Surrogate-model predictions

With ML-predicted r²SCAN+rVV10, we obtain for orthorhombic Ge2ON2(010) with a cubic HoHg(110) overlayer (remark: this method failed a lab check: work of separation) a work of separation of 3.2 J/m².
Calculations on CoAl(110) on BiOCl(001) (matlockite structure) with ML-predicted r²SCAN+rVV10 (remark: this method failed a lab check: a work of adhesion's change between two substrates) yield a work of separation of 0.44 J/m².
With ML-predicted r²SCAN+rVV10, we obtain for cubic LiI(100) with a hexagonal AuSn(10-11) overlayer (remark: this method failed a lab check: work of separation) a work of separation of 0.41 J/m².
Calculations on P63/mmc TiSe(10-10) on Pnma NiSi(001) with ML-predicted r²SCAN+rVV10 yield a work of separation of 1.66 J/m².
Calculations on P63/mmc Ru(0001) on I4/mmm Ca4As2O(001) with ML-predicted r²SCAN+rVV10 (remark: this method failed a lab check: work of separation) yield a work of separation of 1.68 J/m².
With ML-predicted r²SCAN+rVV10, we obtain for Fd-3m LaNi2(100) on Fm-3m Au(110) a work of separation of 3.08 J/m².
With ML-predicted r²SCAN+rVV10, we obtain for orthorhombic CaPtO3(011) with a cubic HfN(100) overlayer (remark: this method failed a lab check: work of separation) a work of separation of 4.17 J/m².
With ML-predicted r²SCAN+rVV10, we obtain for RuB2(210) covered by Ru(0001) (remark: this method has passed no lab check, and failed one on pairs that react) a work of separation of 4.26 J/m².